CdTl2BeNa2Cl4F4 in P-1, #2 was studied in ML-r2SCAN+rVV10, where its hole effective mass mh* equals 2.27 m₀.